{"compound": "BaLaY3Si2GeO13", "space_group": "P21/c", "system": "(110) surface", "method": "ML-r2SCAN", "ionization potential [eV]": 5.49}
{"compound": "Ag2 Ni5 Pd8 Ta3", "space_group": "R3m", "method": "ML-r2SCAN", "shear modulus [GPa]": 77}
{"compound": "Ag1 Ir1 O3", "space_group": "P-1", "method": "ML-HSE06", "predicted band gap [eV]": 0.67}
{"compound": "Zr3Si2–6H-SiC(000-1) interface", "method": "ML-r2SCAN", "interface energy [J/m²]": 1.79}
{"compound": "cubic RuTe2", "system": "(100) facet, from the bulk band edges", "method": "ML-r²SCAN+rVV10", "ionization potential [eV]": 5.21}
{"compound": "Ag2 Ge1 O6 Te1", "space_group": "R3", "system": "Ge self-interstitial (Ge_i), in the growth that favours it most", "method": "ML-r²SCAN with HSE06 band edges", "remark": "further charges may be stable", "formation energy with Fermi level in mid gap [eV]": 3.51}
{"compound": "O4 Sc1 Ta1", "space_group": "C2/m", "system": "vacancy-mediated O self-diffusion, ion charge: -2, path: the easiest", "method": "ML-r²SCAN on a learned potential's paths", "migration barrier [eV]": 0.75}
{"compound": "O2 S3 Sc5", "space_group": "C2/m", "system": "(301) facet", "method": "ML-r2SCAN", "work function [eV]": 2.48}
{"compound": "NaBa7P2", "space_group": "I4/mmm", "method": "ML-r2SCAN", "plasma frequency [eV]": 1.47}
{"compound": "B16 Cr1 Pt15", "space_group": "P4/mmm", "system": "(100) facet", "method": "ML-r2SCAN", "surface energy [J/m2]": 1.37}
{"compound": "Zn4V2O9", "space_group": "P-3c1", "method": "ML-r²SCAN, quasi-harmonic to first order", "mean linear thermal expansion at 300 K by r2SCAN [10⁻⁶/K]": 11.5}
{"compound": "YPd2B", "space_group": "Pnma", "system": "Pd migration by the interstitial mechanism, path: the easiest", "method": "ML-r²SCAN on a learned potential's paths", "migration barrier [eV]": 0.26}
{"compound": "Ga1 In2 O15 Sc3 Sn3", "space_group": "I4/mmm", "method": "ML-r2SCAN", "bulk modulus [GPa]": 180}
{"compound": "amorphous BSiOx (B:Si = 71:29)", "method": "ML-r²SCAN+rVV10", "remark": "a learned potential made the glass", "density [g/cm³]": 2.05}
{"compound": "S3 Sr1 Th1", "space_group": "Pnma", "system": "neutral Sr-site vacancy (V_Sr), Sr-rich", "method": "ML-r2SCAN", "formation energy [eV]": 7.31}
{"compound": "crystalline V3Ni on amorphous Al2O3", "method": "ML-r2SCAN", "remark": "a learned potential made the glass; this method failed a lab check", "effective work function [eV]": 4.03}